Estimated by a model fitted to DFT

Formula  Functional  Remark  Interfacial work of separation [J m-2]
orthorhombic NiGe(101) on orthorhombic Cs2Se3(110)  surrogate r²SCAN+rVV10  this method failed a lab check: work of separation  0.91